Estimated by a model fitted to DFT

When a defect pair of Sr incorporated on the Hf sublattice and S incorporated on the O sublattice in monoclinic ordered Hf0.5Zr0.5O2 (space group Pc) (ordered alloy structure) is calculated with estimated HSE (remark: shallow levels aren't counted), the transition level ε(0/2-) measured from the VBM is 2.56 eV.